Calculated results with some random noise added

| compound | symmetry | system | theory | remark | result |
|---|---|---|---|---|---|
| hexagonal La2O3 | - | N on O's site next to Zr on La's site | approximate HSE06 | - | E_C − ε(0/-2) 0.65 eV |
| monoclinic HfO2 | - | nearest-neighbor pair of substitutional Sn on the Hf sublattice and a Sc_Hf substitution | approximate HSE06 | - | -1/-3 ionization level above the VBM 4.59 eV |
| ZrO2 | P21/c | lanthanum hopping via vacancies, monoclinic, on Zr's site, paired with a vacancy of Zr, charge -5 | approximate HSE06 | - | migration energy (along [0 0 1]) 2.66 eV |
| 3C-SiC | - | interstitial Li in charge state +1 | approximate r2SCAN | - | migration barrier (in all three dimensions) 2.6 eV |
| MoS2 | - | Si in interstitial configuration in charge state 0, bulk 2H | approximate r2SCAN | - | migration energy (within the (0 0 1) plane) 0.41 eV |
| α-quartz SiO2 | P3221 | complex of magnesium at a silicon site and a V_O vacancy | approximate HSE06 | the host may rearrange around Mg_Si(0) | neutral complex dissociation energy 5.74 eV |
| Ni | - | interstitial B, fcc | approximate r2SCAN | - | activation energy for migration (in all three dimensions) 1.36 eV |
| Al2O3 | C2/m | palladium migration by the interstitial mechanism, θ-phase, charge 0 | approximate r2SCAN | - | hopping barrier for long-range diffusion (along [0 1 0]) 0.27 eV |
| Ga2O3 | C2/m | Cl on interstitial sites carrying total charge -1, β-phase | approximate r2SCAN | - | rate-limiting migration barrier (along [0 1 0]) 0.22 eV |
| β-Si3N4 | - | O occupying one N site and P on the Si sublattice on neighbouring sites | approximate HSE06 | - | thermodynamic charge transition level (+2/0) from the valence band 1.4 eV |
| ZnTe | F-43m | Si_Zn + V_Zn complex carrying total charge 0, zinc-blende | approximate HSE06 | - | activation energy for migration (in all three dimensions) 2.17 eV |
| ZB GaAs | - | As_Ga-Si_Ga complex | approximate HSE06 | - | binding energy (Fermi level at the valence band's top) -0.81 eV |